ML estimates for real and hypothetical materials.

ML-r2SCAN+rVV10 with HSE06 band edges predicts that La on Ba's site in Ba2YGaTe5 (Cmc21) (in the growth that favours it most) (remark: further charges may be stable) has a defect formation enthalpy with the Fermi energy at midgap of -0.22 eV.